This document contains no calculations or measurements, only machine-learned estimates of what each named method would give. Some random noise has been added.

The estimated HSE06 binding energy (cost of moving the two defects far apart, all species neutral) for an interstitial Li atom in the first coordination shell of Ba substituting for Si in SiGe, ordered as zinc blende (the real alloy is random) is about 1.49 eV.
Within the estimated HSE06 approximation, the binding energy (drop in energy from two distant neutral defects to one neutral pair) for the 1NN complex of the Fe-on-In substitution with Si occupying one Zn site in InGaZnO4 (P2/m) takes the value 0.65 eV.
The estimated r2SCAN result for the separation energy per unit area (after relaxation, impurity kept on the side that minimizes the energy) of La2SiO5(-101) (X1 oxyorthosilicate structure) coated with V(110), with F at 0.58 monolayer coverage at the boundary (remark: not checked against measurements) is about 0.8 J/m2.
For the Sn(100)/CoSi(110) (FeSi structure) junction incorporating 4.9 atoms/nm² of N (remark: not checked against measurements), the work of separation (relaxed separated slabs minus the joined interface, per unit area, with the impurity on its preferred side) expected from estimated r2SCAN is about 1.1 J/m2.
Q: What is the estimated HSE06 stepwise interstitial binding energy for silicon containing the Cl interstitial attached to a dopant-vacancy complex of composition B2V (remark: all defects neutral)? A: about 4.72 eV.
Evaluating the segregation energy (best interface site versus semiconductor bulk, negative values favour pile-up) for an interface between Au and Ge(001) containing Al at a site normally held by Ge (remark: an idealized interface) with estimated r2SCAN gives about -0.36 eV.
The predicted interface segregation energy (referenced to the dopant inside the semiconductor, negative if the best interface site attracts it) for interstitial Mo where Be meets Si(110) (remark: an idealized interface), using estimated r2SCAN, is -2.31 eV.
If estimated HSE06 is used for the complex formed when interstitial B joins the Mg4V complex in silicon, the resulting capture energy (drop in energy on adding one neutral interstitial to the neutral cluster) is 4.0 eV.
In this work, the relaxed work of separation (cost per unit area of detaching the film, with the impurity on the more favourable face) for the interface between Au(111) and KCl(001) (rock salt structure) containing 1.1e15 atoms/cm² of O (remark: not checked against measurements) at the estimated r2SCAN level is about 0.2 J/m2.
Q: What is the estimated HSE06 overall binding energy for a complex of one vacancy and one Al and three Sb on adjoining lattice sites in silicon (remark: all defects neutral)? A: 5.8 eV.
Going by estimated HSE06, the neutral-state binding energy for one Bi atom in place of a host Al atom with Ge on the Al sublattice as its nearest neighbour in AlAs should be about 0.3 eV.
The estimated HSE06 result for the defect-defect binding energy of the nearest-neighbour pair of the Na-on-B substitution and substitutional Br on the N site in cubic BN (remark: all defects neutral) is 5.4 eV.
In estimated HSE06, the pairing energy (isolated neutral defects minus neutral pair, positive if bound) associated with a pair of adjacent defects in MgO comprising As at a site normally held by O and an extra S atom between lattice sites is 0.84 eV.
For a pair of adjacent defects in germanium comprising the O interstitial and the Zr-on-Ge substitution (remark: all defects neutral), the defect-pair binding energy at the estimated HSE06 level of theory is 2.1 eV.
We report the estimated r2SCAN relaxed work of adhesion for the TiN(001)-on-baddeleyite-type ZrO2(-111) interface carrying 6.8 atoms/nm² of Cl (remark: not checked against measurements) as 0.1 J/m2.
As for the B interstitial at the interface of ZrOs on Si(001) (remark: an idealized interface), the segregation energy (negative when the best interface site is more stable than a site inside the semiconductor) with estimated r2SCAN comes out at -3.4 eV.
Applied to Sn substituting for Ge with the N interstitial as its nearest neighbour in SiGe, estimated HSE06 gives the pair binding energy (energy of the isolated neutral defects minus that of the neutral pair) as about 0.1 eV.
This section concerns the nearest-neighbour pair of an extra N atom between lattice sites and a single Si atom replacing Ge in Ge, whose binding energy (neutral pair relative to its separate neutral parts, positive if bound) in estimated HSE06 is 1.1 eV.
